# Output of a DFT surrogate for known or invented materials

Calculations on Ba3Gd2NbO9 (P-3m1) with ML-hybrid DFT (HSE06) yield a predicted band gap of 0.00 eV.
With ML-r²SCAN+rVV10, we obtain for glassy SiO₂–BaO–ZrO₂ (51 mol% SiO₂, 34 mol% BaO, 15 mol% ZrO₂) (remark: a learned potential made the glass) a density (d) of 4.04 g/cm^3.
With ML-r²SCAN with HSE06 band edges, we obtain for LaSi on c-BN(001) (remark: this method failed a lab check) a ΦBn of 3.35 eV.
Calculations on amorphous In83As10Zn7 oxide with ML-DFT (r2SCAN) (remark: a learned potential made the glass) yield a static relative permittivity εr of 15.5.
With ML-r²SCAN+rVV10, we obtain for NdGa₂(0001) on top of CaSO₄(100) (remark: this method failed a lab check) an ideal work of separation (W_sep) of 0.75 J m-2.
With ML-r²SCAN with HSE06 band edges, we obtain for the Ti_Al defect in aluminum carbide (Al₄C₃) (R-3m) (remark: further charges may be stable) a (+/0) defect level above the top of the valence band of 2.02 eV.
Calculations on FePt₅ (P-62m) with ML-DFT (r2SCAN) yield an unscreened plasma frequency of 4.95 eV.
With ML-DFT (r2SCAN), we obtain for an isolated Co impurity in tantalum (Ta) (Im-3m) a dissolution energy from the elemental solute of 0.29 eV.